Estimated by a model fitted to DFT

Formula; Symmetry; System; Theory; Result
alpha-Al2O3; R-3c; La on Al's site next to Si on O's site; estimated HSE06; complex binding energy for (La_Al–Si_O)⁰ formed from La_Al⁰ + Si_O⁰ (energy released on pairing) 0.99 eV
HZO; Pc, No. 7; Y substitutional on Zr adjacent to a N substitutional on O, ordered mixed crystal; ML-estimated HSE06; complex binding energy for (N_O–Y_Zr)⁰ formed from N_O¹⁺ + Y_Zr¹⁻ (energy released on pairing) 0.23 eV
monoclinic ZrO2; P21/c; Na on Zr's site next to interstitial O; ML-predicted HSE06; complex binding energy for (Na_Zr–O_i)⁰ formed from Na_Zr¹⁻ + O_i¹⁺ (energy released on pairing) 1.6 eV
wurtzite gallium nitride; -; La substitutional on Ga adjacent to a B substitutional on Ga; surrogate HSE06; complex binding energy for neutral defects (energy released on pairing) 0.57 eV
wurtzite AlN; P63mc; Cd on Al's site next to Sr on Al's site; ML-estimated HSE06; complex binding energy for (Cd_Al–Sr_Al)¹⁻ formed from Cd_Al¹⁻ + Sr_Al⁰ (energy released on pairing) 0.27 eV
ferroelectric orthorhombic hafnia; -; Y substitutional on Hf adjacent to a W substitutional on Hf; surrogate HSE06; complex binding energy for (W_Hf–Y_Hf)⁴⁻ formed from W_Hf³⁻ + Y_Hf¹⁻ (energy released on pairing) -0.26 eV
monoclinic gallium(III) oxide; -; N at an interstitial site adjacent to a N substitutional on O; estimated HSE06; complex binding energy for Fermi level at the host's own trapped hole's level (energy released on pairing) -1.24 eV
rutile (titanium dioxide); -; Fe at an interstitial site adjacent to a Ta substitutional on Ti; estimated HSE06; complex binding energy for (Ta_Ti–Fe_i)¹⁺ formed from Ta_Ti¹⁺ + Fe_i⁰ (energy released on pairing) 0.12 eV
wurtzite beryllium oxide; -; Co at an interstitial site adjacent to a Cu substitutional on Be; surrogate HSE06; complex binding energy for Fermi level at the valence band maximum (energy released on pairing) -0.98 eV
wurtzite zinc oxide; P63mc, No. 186; Y substitutional on Zn adjacent to a Sn substitutional on Zn; surrogate HSE06; complex binding energy for (Sn_Zn–Y_Zn)¹⁺ formed from Sn_Zn¹⁺ + Y_Zn¹⁺ + e⁻ (energy released on pairing) -0.03 eV
zincblende indium phosphide; -; Ti substitutional on In adjacent to a Si substitutional on In; surrogate HSE06; complex binding energy for Fermi level in the middle of the gap (energy released on pairing) -0.29 eV
4H-silicon carbide; P63mc, No. 186; N at an interstitial site adjacent to a Hf substitutional on Si; estimated HSE06; complex binding energy for Fermi level in the middle of the gap (energy released on pairing) 0.57 eV
zincblende gallium arsenide; F-43m, No. 216; C at an interstitial site adjacent to a Sc substitutional on Ga; ML-predicted HSE06; complex binding energy for (Sc_Ga–C_i)¹⁺ formed from Sc_Ga⁰ + C_i¹⁺ (energy released on pairing) 0.36 eV
bixbyite indium(III) oxide; -; Be substitutional on In adjacent to an As substitutional on O; ML-predicted HSE06; complex binding energy for Fermi level in the middle of the gap (energy released on pairing) 3.71 eV
IGZO; P2/m, No. 10; Li substitutional on In adjacent to a Hf substitutional on In, ordered mixed crystal; estimated HSE06; complex binding energy for (Hf_In–Li_In)¹⁻ formed from Hf_In¹⁺ + Li_In²⁻ (energy released on pairing) 0.92 eV
h-boron nitride; -; Nb substitutional on B adjacent to a Fe substitutional on B; ML-estimated HSE06; complex binding energy for (Fe_B–Nb_B)⁰ formed from Fe_B⁰ + Nb_B⁰ (energy released on pairing) 1.38 eV